Surrogate-model predictions

[ML-r²SCAN+rVV10] P-3m1 TiTe2(0001) on Pmn21 Cu3PSe4(010) (remark: this method failed a lab check: work of separation): work of separation = 0.35 J/m2
[ML-r²SCAN+rVV10] I4/mcm Ir₃Si(101)/Pm3̄m LaCd(100): work of separation = 3.88 J/m2
[ML-r²SCAN+rVV10] Fm3̄m Cu(111)/Cmcm TiSi₂(010): work of separation = 3.18 J/m2
[ML-r²SCAN+rVV10] Im3̄m Nb(110)/C2/m Pt₃Si(101̄): work of separation = 4.26 J/m2
[ML-r²SCAN+rVV10] P3̄m1 Pr₂O₃(0001)/Fm3̄m CaO(100): work of separation = 0.98 J/m2
[ML-r²SCAN+rVV10] R3̄c LaAlO₃(011̄2)/Pnma MoO₃(100): work of separation = 0.52 J/m2
[ML-r²SCAN+rVV10] F4̄3m InSb(100)/Pnma YF₃(010): work of separation = 0.27 J/m2
[ML-r²SCAN+rVV10] I4/mmm NbPd₃(112)/I4/mmm TiAl₃(101): work of separation = 3.8 J/m2
[ML-r²SCAN+rVV10] Pm3̄m FeNi₃(110)/I4̄ Ni₃P(110): work of separation = 3.47 J/m2
[ML-r²SCAN+rVV10] P6₃mc MoN(101̄0)/P4/mmm MnGa(001): work of separation = 4.11 J/m2
[ML-r²SCAN+rVV10] F-43m NiMnSb(111) on P4/nmm InBi(102): work of separation = 1.66 J/m2
[ML-r²SCAN+rVV10] P4/mmm K₂PtCl₄(201)/P4̄m2 InGaAs₂(100) [zincblende (110)]: work of separation = 0.28 J/m2
[ML-r²SCAN+rVV10] I-42m Zr3GeO8(001) on P42/mmc PtS(101): work of separation = 1.03 J/m2
[ML-r²SCAN+rVV10] Cmcm AgCuS(001)/P3̄m1 Ag₂BaS₂(0001): work of separation = 0.87 J/m2
[ML-r²SCAN+rVV10] P4₁32 Ta₃Al₂C(100)/I4₁md TaP(001): work of separation = 4.63 J/m2
[ML-r²SCAN+rVV10] Im3̄m W(110)/I4/mmm Sr₂ZnN₂(001) (remark: this method failed a lab check: work of separation): work of separation = 1.1 J/m2